Values estimated by a neural network (not first-principles results):

With ML-r2SCAN, we obtain for Au3CuAg (space group Cmcm) a stiffness coefficient c11 of 179 GPa.

Calculations on Ca2Mg3O8 (space group Pbca) with ML-r2SCAN+U and HSE06 yield a stiffness coefficient c11 of 188 GPa.

With ML-r2SCAN, we obtain for C4IrAu (space group P4/mmm) a stiffness coefficient c11 of 422 GPa.

Calculations on Cs2HfCuSe5S (space group R3m) with ML-r2SCAN+rVV10 yield a stiffness coefficient c11 of 59 GPa.

With ML-r2SCAN, we obtain for Sr3CuGa3Sn2 (space group P-62m) a stiffness coefficient c11 of 66 GPa.

Calculations on AlGePd2N3O10 (space group P-1) with ML-r2SCAN yield a stiffness coefficient c11 of 138 GPa.

With ML-r2SCAN, we obtain for Al11Si2Pt4Rh (space group R3) a stiffness coefficient c11 of 224 GPa.

With ML-r2SCAN, we obtain for Fe4Al (space group I4/m) a stiffness coefficient c11 of 216 GPa.